Learned estimates of DFT results for materials that may not exist.

## C24H20N2O6 (#2)
ML-r2SCAN results
ε∞ (r2SCAN): 3.11

## CsMg2Al3O8 (Pm)
ML-r²SCAN+U and HSE06 results
ion-clamped dielectric constant: 2.59

## Rb3GaS3 (C2/m)
ML-HSE06 results
ion-clamped dielectric constant: 3.31

## AlAg2BSe4 (#1)
ML-HSE06 results
ion-clamped dielectric constant: 6.62

## CdMg2Te3 (#9)
ML-r2SCAN results
ion-clamped dielectric constant: 5.66

## Sr5Na2Ba3As6 (#20)
ML-HSE06 results
ion-clamped dielectric constant: 7.56

## Mn3NaO8 (#217)
ML-HSE06 results
ion-clamped dielectric constant: 4.91

## NaFe(CO3)2 (R-3)
ML-r²SCAN+U and HSE06 results
ion-clamped dielectric constant: 3.09

## Bi9SrRb7Te18 (#70)
ML-r2SCAN results
ε∞ (r2SCAN): 12.0

## YAg8Sm7O16 (#8)
ML-B3LYP results
ion-clamped dielectric constant: 4.19

## strontium orthogermanate (Sr2GeO4) (#139)
ML-r²SCAN0 results
ion-clamped dielectric constant: 3.43

## Tc2Al2O7 (#227)
ML-r²SCAN and HSE06 results
ion-clamped dielectric constant: 5.28

## TaAgBr6 (#148)
ML-r2SCAN results
ε∞ (r2SCAN): 5.75

## Sr2DyNbO6 (P21/c)
ML-HSE06 results
ion-clamped dielectric constant: 4.02

## KLaHgTe3 (P1)
ML-r2SCAN results
ε∞ (r2SCAN): 7.15

## Al2FeSe4 (#82)
ML-r²SCAN and r²SCAN+rVV10 results
ion-clamped dielectric constant: 5.77

## ZnRb6Se4 (#186)
ML-r2SCAN results
ε∞ (r2SCAN): 3.68

## AlIn2FeS6 (#146)
ML-HSE06 results
ion-clamped dielectric constant: 8.1

## K2CuN4H8 (#2)
ML-r2SCAN results
ion-clamped dielectric constant: 2.96

## Fe2CoSe2S (#59)
ML-HSE06 results
ion-clamped dielectric constant: 8.7

## β-magnesium sulphate
ML-r2SCAN results
ε∞ (r2SCAN): 2.48

## barium metaniobate (BaNb2O6) (#21)
ML-LDA results
ion-clamped dielectric constant: 4.80

## Zr2Pb3O7 (#20)
ML-r2SCAN results
ε∞ (r2SCAN): 5.76

## SnGaMgAs2P (#8)
ML-HSE06, on the structure from r²SCAN+rVV10 results
ion-clamped dielectric constant from the HSE06 hybrid functional: 9.4